Estimated by a model fitted to DFT

crystal  case  functional  remark  transition level above valence band (+3/+2) [eV]
monoclinic HfO2  F_i-N_i complex  ML-predicted HSE06  shallow levels aren't counted  0.38